Surrogate-model predictions

1. Hf0.5Zr0.5O2 in hafnia's polar orthorhombic form, with Hf and Zr in alternate (001) planes, Re on interstitial sites in charge state +3: ML-predicted r2SCAN activation energy for migration 2.27 eV
2. polar orthorhombic HfO2, Re atom occupying a Hf site next to Si on the Hf site: ML-estimated HSE06 equilibrium binding energy at the conduction band's bottom -0.89 eV
3. wurtzite ZnO [P63mc], H_i-Zn_i complex: ML-estimated HSE06 (remark: shallow levels aren't counted) +3/+1 charge-state transition energy above the VBM 2.21 eV
4. c-BN, La on B's site next to a vacancy of B: ML-estimated HSE06 (remark: shallow levels aren't counted) transition level above valence band (0/-1) 2.21 eV
5. HfSiO4 [I41/amd], Zn occupying one Si site paired with substitutional Zn on the Si site at nearest-neighbour distance: ML-HSE06 binding energy (positive if they attract) (between neutral defects) 1.01 eV
6. zinc-blende GaSb [F-43m], complex of a lithium interstitial and a manganese interstitial: ML-estimated HSE06 (remark: shallow levels aren't counted) transition level above valence band (+1/0) 0.69 eV
7. wurtzite AlN [P63mc], interstitial Li atom directly beside the N vacancy: ML-HSE06 fixed-charge binding energy for v_N(-1) + Li_i(+1) → v_N–Li_i(0) 2.12 eV
8. bulk 2H-WSe2, Na atom occupying a W site paired with Te at a Se site: ML-HSE06 charge-conserving binding energy for Na_W(-1) + Te_Se(0) → Na_W–Te_Se(-1) 0.54 eV
9. α-Al2O3, nearest-neighbour configuration of the Be_Al substitutional defect and the Al vacancy: ML-estimated HSE06 neutral binding energy 1.04 eV
10. MoS2 [P63/mmc], migration of interstitial Sb, bulk 2H, charge +1: surrogate r2SCAN migration barrier 0.84 eV
11. Si2N2O, interstitial In atoms, q = +3, orthorhombic: ML-HSE06 migration barrier 0.99 eV
12. zinc-blende AlAs, nearest-neighbour pair of one N atom in an interstitial position and Cl at an interstitial site: ML-predicted HSE06 (remark: shallow levels aren't counted) transition level above valence band (+2/+1) 0.12 eV
13. zircon, ZrSiO4, K_Si substitution paired with a H_i interstitial: ML-predicted HSE06 Fermi-level-dependent binding energy at mid-gap 2.16 eV
14. ZB GaAs, F on As's site next to interstitial F: estimated HSE06 (remark: shallow levels aren't counted) energy of the +1/-1 transition above the valence band top 1.19 eV
15. diamond cubic Si [Fd-3m], nearest-neighbour pair of interstitial Fe and interstitial Si: ML-estimated HSE06 binding energy (Fermi level at the valence band's top) 0.1 eV
16. ZnTe, As in interstitial configuration in the -1 charge state, zinc-blende: ML-estimated r2SCAN hopping barrier for long-range diffusion 0.58 eV